Crystal  Space group  Case  Theory  Remark  Defect formation enthalpy with the Fermi energy at midgap [eV]
LiTl2ZnAlS4  C222  point defect Li_Tl, growth conditions giving the lowest defect formation energy  ML-r²SCAN with HSE06 band edges  further charges may be stable  0.27
YAgP2S6  P-31c  point defect V_Y, growth conditions giving the lowest defect formation energy  ML-r²SCAN+rVV10 with HSE06 band edges  further charges may be stable  0.76
Y2O3  C2/m  point defect N_O, growth conditions giving the lowest defect formation energy  ML-r²SCAN with HSE06 band edges  further charges may be stable  1.10
InAsS3  Cmc21  In on As's site, in the growth that favours it most  ML-r²SCAN+rVV10 with HSE06 band edges  further charges may be stable  0.10